crystal & symmetry & case & functional & remark & trap level E$_{t}$ − E$_{v}$ (0/1-) [eV] \\
\hline
monoclinic HgK$_{3}$F$_{6}$ & P2$_{1}$/c & dysprosium dopant on a potassium site & ML-HSE06 & further charges may be stable; 4f levels left out & 2.60 \\
orthorhombic ZrSr$_{2}$O$_{4}$ & Fddd & manganese dopant on a zirconium site & ML-HSE06 & further charges may be stable & 2.46 \\
trigonal HoLi$_{3}$P$_{2}$ & P-3m1 & magnesium dopant on a holmium site & ML-r2SCAN with HSE06 band edges & further charges may be stable; 4f levels left out & 0.00 \\
trigonal GaTe & P-3m1 & fluorine dopant on a tellurium site & ML-HSE06 & further charges may be stable & 0.20 \\
hexagonal Hf$_{3}$SnMgO$_{9}$ & P-6c2 & cobalt dopant on a magnesium site & ML-r2SCAN with HSE06 band edges & further charges may be stable & 4.60 \\
tetragonal AlGaAg$_{2}$Se$_{4}$ & I-4 & silver vacancy & ML-HSE06 & further charges may be stable & 0.05 \\
tetragonal CuCaSeF & P4/nmm & selenium vacancy & ML-HSE06 & further charges may be stable & 2.41 \\
maricite-type VMgAgO$_{4}$ & - & nitrogen dopant on an oxygen site & ML-r2SCAN with HSE06 band edges & further charges may be stable & 1.32 \\
K2TiF6 & Fm-3m & fluorine interstitial & ML-HSE06 & further charges may be stable & 2.93 \\
triclinic As$_{2}$S$_{3}$ & P-1 & nitrogen dopant on an arsenic site & ML-r2SCAN+rVV10 with HSE06 band edges & further charges may be stable & 1.80 \\
cubic Ba$_{3}$AsCl$_{3}$ & Pm-3m & chlorine self-interstitial & ML-r2SCAN+rVV10 with HSE06 band edges & further charges may be stable & 0.33 \\
ZnAs2O4 & P21/c & As on Zn's site & ML-DD-RSH-CAM & further charges may be stable & 4.39 \\
hexagonal WSe$_{2}$ & P6$_{3}$/mmc & tantalum dopant on a tungsten site & ML-HSE06 & further charges may be stable & 0.12 \\
monoclinic Sr$_{3}$P$_{14}$ & P2$_{1}$/c & oxygen dopant on a phosphorus site & ML-DD-RSH-CAM & further charges may be stable & 1.80 \\
PbTi3O7 & P21/m & Al on Ti's site & ML-HSE06 & further charges may be stable & 0.44 \\
Ge2SeS & P21/m & Ru on S's site & ML-r2SCAN+rVV10 with HSE06 band edges & further charges may be stable & 0.65 \\
orthorhombic CuAg$_{2}$PS$_{4}$ & Pmn2$_{1}$ & lithium dopant on a silver site & ML-r2SCAN+rVV10 with HSE06 band edges & further charges may be stable & 1.95 \\
CuAlGeS4 & I-4 & Sb on Ge's site & ML-r2SCAN with HSE06 band edges & further charges may be stable & 1.67 \\
cubic Zr$_{3}$N$_{4}$ & I-43d & chromium dopant on a zirconium site & ML-HSE06 & further charges may be stable & 0.39 \\
MgSnSb2 & I-42d & Nb on Sn's site & ML-HSE06 & further charges may be stable & 0.70 \\
rhombohedral CdB$_{4}$Sb$_{4}$Se & R3m & antimony vacancy & ML-DD-RSH-CAM & further charges may be stable & 0.40 \\
SiO2 & P3221 & As on Si's site & ML-HSE06 & further charges may be stable & 4.46 \\
orthorhombic ScCuBaS$_{3}$ & Cmcm & platinum dopant on a scandium site & ML-HSE06 & further charges may be stable & 0.62 \\
trigonal LuLiTe$_{2}$ & P3m1 & nitrogen dopant on a tellurium site & ML-r2SCAN+rVV10 with HSE06 band edges & further charges may be stable & 0.10 \\